# ML estimates for materials that may not exist (not calculations)

Task: estimate the ML-r²SCAN result for CaMg₃Hg₁₆Te₂₀ [P3m1, trigonal].
Answer: static relative permittivity 18.5

Q: What does ML-r2SCAN+U and HSE06 give for Nb₈VSn₇F₄₈ [P1̄, triclinic]?
A: The static relative permittivity is 10.9.

Q: What does ML-r²SCAN give for Sr₂PtO₄ [Pnna, orthorhombic]?
A: The static relative permittivity is 13.0.

Task: estimate the ML-PBE0 result for Sr12B14O33 [P1].
Answer: static relative permittivity 8.3

Task: estimate the ML-r²SCAN result for KNa₂Al₃Se₆ [P3₁21, trigonal].
Answer: static relative permittivity 9.3

Task: estimate the ML-r2SCAN+rVV10 result for Zn₂HgBi₆Te₁₂ [P2₁3, cubic].
Answer: static relative permittivity 53.2

Task: estimate the ML-r2SCAN and r2SCAN+rVV10 result for Cs₂SnP₂ [Ibam, orthorhombic].
Answer: static relative permittivity 10.3

Task: estimate the ML-r2SCAN and HSE06 result for NdPtSb [F4̄3m, cubic].
Answer: static relative permittivity 19.2

Q: What does ML-r2SCAN and r2SCAN+rVV10 give for LiCu5As2S8 [Pm]?
A: The static relative permittivity is 12.9.

Q: What does ML-r2SCAN+U and HSE06 give for NbVO₃F [P2₁2₁2, orthorhombic]?
A: The static relative permittivity is 15.2.

Q: What does ML-r2SCAN+U and HSE06 give for dimagnesium titanate [Cmmm, orthorhombic]?
A: The static relative permittivity is 17.0.

Task: estimate the ML-r²SCAN result for NaNi2O2I [P6222].
Answer: static relative permittivity 9.4

Q: What does ML-r2SCANh give for Lu4Ag4TeS7 [P-1]?
A: The static relative permittivity is 16.0.

Task: estimate the ML-r2SCAN+U and HSE06 result for Fr₃YU₃Br₂₁ [P6₁, hexagonal].
Answer: static relative permittivity 6.50

Task: estimate the ML-r²SCAN result for AlCoO3 [R-3].
Answer: static relative permittivity 10.5

Task: estimate the ML-r2SCAN+U and HSE06 result for normal spinel manganese gallium oxide.
Answer: static relative permittivity 10.6

Task: estimate the ML-r²SCAN result for LiHgOCl [Pmma, orthorhombic].
Answer: static relative permittivity 8.6

Q: What does ML-r2SCAN and r2SCAN+rVV10 give for PmTaBr8 [P-1]?
A: The static relative permittivity is 8.0.

Task: estimate the ML-r2SCAN+U and HSE06 result for NaFe(CO₃)₂ [C2/c, monoclinic].
Answer: static relative permittivity 8.7

Q: What does ML-HSE06 give for Ba3Po2MoSe2O16 [C2/m]?
A: The static relative permittivity is 18.9.

Task: estimate the ML-r2SCAN+rVV10 result for CdIn₃AsTe₄ [P1, triclinic].
Answer: static relative permittivity 12.2

Q: What does ML-r2SCAN+rVV10 give for SbO(PO₄) [C2/c, monoclinic]?
A: The static relative permittivity is 7.2.

Q: What does ML-r²SCAN give for Si₈Sn₃GeO₂₄ [C2/c, monoclinic]?
A: The static relative permittivity is 6.44.

Task: estimate the ML-r²SCAN result for Na₄Mg₅Cu₆Sn₅Se₂₀ [P2₁, monoclinic].
Answer: static relative permittivity 10.5

Q: What does ML-r2SCANh give for CeGe₆O₁₄ [Pmm2, orthorhombic]?
A: The static relative permittivity is 15.0.

Task: estimate the ML-r2SCAN and r2SCAN+rVV10 result for antimony(III) bromide [R3̄, rhombohedral].
Answer: static relative permittivity 15.0

Task: estimate the ML-r2SCAN+U and HSE06 result for MnFe₃Sn₂(PO₄)₆ [R3, rhombohedral].
Answer: static relative permittivity 9.6

Q: What does ML-r2SCAN+rVV10 give for AlSbTe₃ [R3m, rhombohedral]?
A: The static relative permittivity is 51.7.

Q: What does ML-r²SCAN give for C4H4CuN2O4Re [P21/c]?
A: The static relative permittivity is 5.31.

Task: estimate the ML-r2SCAN and r2SCAN+rVV10 result for NaIn(ClO₃)₄ [P1̄, triclinic].
Answer: static relative permittivity 5.68

Q: What does ML-r²SCAN give for Al₂CoNiPt₂Rh₂O₁₂ [P1̄, triclinic]?
A: The static relative permittivity is 12.1.

Task: estimate the ML-PBEsol+U result for Nd₂SiO₄Se [Pbcm, orthorhombic].
Answer: static relative permittivity 19.3